Learned estimates of DFT results for known or invented materials (not simulated directly)

amorphous Sb17Ge3La80
functional: ML-r2SCAN+rVV10
remark: a learned potential made the glass
dens.: 6.21 g/cc

amorphous Fe–Ga–Ta alloy (78 at.% Fe, 11 at.% Ga and 11 at.% Ta)
functional: ML-r2SCAN meta-GGA
remark: a learned potential made the glass
dens.: 9.19 g/cc

amorphous Fe54B33Cu13
functional: ML-r2SCAN meta-GGA
remark: a learned potential made the glass
dens.: 7.22 g/cc

a-MgNbHfOx (Mg:Nb:Hf = 54:31:15)
functional: ML-r2SCAN+rVV10
remark: a learned potential made the glass
dens.: 5.03 g/cc

amorphous La74Lu26 oxynitride with 13% N
functional: ML-r2SCAN+rVV10
remark: a learned potential made the glass
dens.: 6.85 g/cc

amorphous Si20Sb12Te68
functional: ML-r2SCAN+rVV10
remark: a learned potential made the glass
dens.: 4.94 g/cc

amorphous Co–Y–Ta–Si alloy (48 at.% Co, 27 at.% Y, 12 at.% Ta and 13 at.% Si)
functional: ML-r2SCAN meta-GGA
remark: a learned potential made the glass
dens.: 7.61 g/cc

amorphous Zn56Hf44 oxide
functional: ML-r2SCAN+rVV10
remark: a learned potential made the glass
dens.: 7.67 g/cc